Estimated by a model fitted to DFT

## tetragonal Hf$_{2}$Ge (112) covered by hexagonal Ti$_{2}$InN (0001)
surrogate r2SCAN+rVV10 results
work of separation: 4.1 J/m²

## cubic MgAu (100) covered by α-Ta (111)
surrogate r2SCAN+rVV10 results
work of separation: 3.52 J/m²

## cubic V$_{3}$Sn (100) covered by cubic NbN (100)
surrogate r2SCAN+rVV10 results
work of separation: 3.21 J/m²

## orthorhombic CaH$_{2}$ (100) covered by cubic Ir (111)
surrogate r2SCAN+rVV10 results
remark: this method failed a lab check: work of separation
work of separation: 2.6 J/m²

## M'-type GdTaO$_{4}$ (010) covered by face-centered cubic Pb (111)
surrogate r2SCAN+rVV10 results
remark: this method failed a lab check: work of separation
work of separation: 0.43 J/m²

## pyrochlore-type La$_{2}$Zr$_{2}$O$_{7}$ (110) covered by hexagonal MnBi (10$\bar{1}$0)
surrogate r2SCAN+rVV10 results
remark: this method failed a lab check: work of separation
work of separation: 0.52 J/m²

## hexagonal Ti (10$\bar{1}$0) covered by fluorite-type DyH$_{2}$ (111)
surrogate r2SCAN+rVV10 results
work of separation: 2.29 J/m²

## rhombohedral RbLaO$_{2}$ (10$\bar{1}$4) covered by hexagonal Re (0001)
surrogate r2SCAN+rVV10 results
remark: this method failed a lab check: work of separation
work of separation: 0.87 J/m²